Surrogate-model predictions

At the estimated hybrid DFT (HSE06) level, silicon diffusing interstitially in InGaAs₂ (P4̄m2) (ordered zinc-blende, q=+4) shows a migration barrier of 1.51 eV.
According to surrogate hybrid DFT (HSE06), indium diffusing interstitially in SiC (P6₃mc) (4H, q=-1) has a migration barrier of 2.11 eV.
According to ML-estimated hybrid DFT (HSE06), aluminum diffusing interstitially in SrTiO₃ (I4/mcm) (tetragonal, q=+3) has a migration barrier of 1.08 eV.
According to ML-predicted DFT (r2SCAN), Si migration by the vacancy mechanism in Co (P63/mmc) (hcp, on Co's site, paired with a vacancy of Co) has a migration barrier of 0.75 eV.
According to estimated DFT (r2SCAN), N migration by the vacancy mechanism in HfO2 (Pca21) (polar orthorhombic, on O's site, paired with a vacancy of O, charge +1) has a migration barrier of 1.32 eV.
At the surrogate DFT (r2SCAN) level, vacancy-assisted diffusion of substitutional palladium on carbon sites in C (Fd3̄m) (diamond-cubic, q=0) shows a migration barrier of 8.46 eV.
At the ML-estimated hybrid DFT (HSE06) level, silicon diffusing interstitially in LaAlO₃ (R3̄c) (rhombohedral, q=+2) shows a migration barrier of 1.66 eV.
According to surrogate DFT (r2SCAN), vacancy-assisted diffusion of substitutional molybdenum on calcium sites in CaF₂ (Fm3̄m) (fluorite-type, q=-1) has a migration barrier of 2.62 eV.
According to ML-predicted hybrid DFT (HSE06), W migration by the interstitial mechanism in AlAs (F-43m) (zinc-blende, charge +3) has a migration barrier of 1.95 eV.
At the ML-predicted DFT (r2SCAN) level, copper diffusing interstitially in ZnO (q=+2) shows a migration barrier of 0.65 eV.
At the estimated DFT (r2SCAN) level, vacancy-assisted diffusion of substitutional bromine on oxygen sites in GeO₂ (P3₁21) (α-quartz, q=+1) shows a migration barrier of 3.48 eV.
According to estimated DFT (r2SCAN), sulfur diffusing interstitially in ZrO₂ (P4₂/nmc) (tetragonal, q=-2) has a migration barrier of 1.43 eV.
At the ML-estimated hybrid DFT (HSE06) level, Nb migration by the interstitial mechanism in In2O3 (Ia-3) (bixbyite, charge +2) shows a migration barrier of 1.76 eV.
According to ML-estimated DFT (r2SCAN), iron diffusing interstitially in Al₂O₃ (C2/m) (θ-phase, q=+2) has a migration barrier of 0.55 eV.
According to ML-estimated DFT (r2SCAN), iron diffusing interstitially in TiO₂ (P4₂/mnm) (rutile, q=+3) has a migration barrier of 0.78 eV.
At the ML-estimated DFT (r2SCAN) level, gallium diffusing interstitially in ZnSe (q=+1) shows a migration barrier of 0.95 eV.
At the ML-estimated DFT (r2SCAN) level, Si migration by the interstitial mechanism in BAs (F-43m) (zinc-blende, charge +4) shows a migration barrier of 2.57 eV.
According to ML-predicted DFT (r2SCAN), vacancy-assisted diffusion of substitutional nitrogen on sulfur sites in ZnS (F4̄3m) (zinc-blende, q=-1) has a migration barrier of 2.69 eV.
According to surrogate DFT (r2SCAN), Co migration by the interstitial mechanism in Si (Fd-3m) (diamond-cubic, charge -1) has a migration barrier of 0.35 eV.
At the surrogate DFT (r2SCAN) level, Se migration by the interstitial mechanism in GaP (F-43m) (zinc-blende, charge -2) shows a migration barrier of 1.06 eV.
At the ML-estimated hybrid DFT (HSE06) level, Y migration by the vacancy mechanism in Sc2O3 (Ia-3) (bixbyite, on Sc's site, paired with a vacancy of Sc, charge -3) shows a migration barrier of 2.82 eV.
At the ML-predicted DFT (r2SCAN) level, hafnium diffusing interstitially in Ga₂O₃ (C2/m) (β-phase, q=+2) shows a migration barrier of 1.86 eV.
According to ML-hybrid DFT (HSE06), vacancy-assisted diffusion of substitutional sulfur on nitrogen sites in AlN (q=+4) has a migration barrier of 2.87 eV.
At the ML-estimated DFT (r2SCAN) level, Ge migration by the vacancy mechanism in SnO2 (P42/mnm) (rutile, on Sn's site, paired with a vacancy of Sn, charge -4) shows a migration barrier of 2.58 eV.